Machine-learning estimates, not calculations

Q: What does ML-estimated HSE06 give for the complex formed by a K substitutional on In and an interstitial vanadium atom in zinc-blende InP (remark: shallow levels aren't counted)?
A: The transition level ε(0/+1) measured from the VBM is 0.92 eV.